Surrogate-model predictions

With surrogate HSE06, we obtain for a complex of Ag substituting for Si and Ga in place of one Si atom in c-Si (remark: shallow levels aren't counted) an energy of the 0/-1 transition below the conduction band bottom of 0.48 eV.
Calculations on Al on Ga's site next to Sr on Ga's site in alpha-GaN with ML-estimated HSE06 (remark: shallow levels aren't counted) yield a +1/0 thermodynamic level below the CBM of 2.95 eV.